Surrogate-model predictions

| formula | symmetry | case | functional | remark | +2/0 charge-state transition energy above the VBM [eV] |
|---|---|---|---|---|---|
| HfO2 | Pca21 | nearest-neighbor pair of Sc on the Hf site and an As_O substitution | surrogate HSE06 | shallow levels aren't counted | 2.42 |